Estimated by a model fitted to DFT

## α-Al2O3, Cl substituting for O directly beside the Be-on-Al substitution
surrogate HSE06 results
complex binding energy with E_F at mid-gap: 1.54 eV

## SiC (P63mc), tin hopping via vacancies, 4H, on C's site, paired with a vacancy of C, charge +1
ML-HSE06 results
diffusion barrier: 6.44 eV

## beta-Ga2O3 (C2/m), F interstitial beside an O vacancy
ML-predicted HSE06 results
binding energy at E_F = the conduction band's bottom: 0.73 eV

## GaN, Lu substituting Ga and migrating via a Ga vacancy with charge -3, wurtzite
ML-estimated r2SCAN results
energy barrier for diffusion (excluding formation): 2.44 eV

## monoclinic HfO2 (P21/c), interstitial Cu paired with a Cu atom at an interstitial site
surrogate HSE06 results
remark: shallow levels aren't counted
transition level above valence band (+2/0): 4.41 eV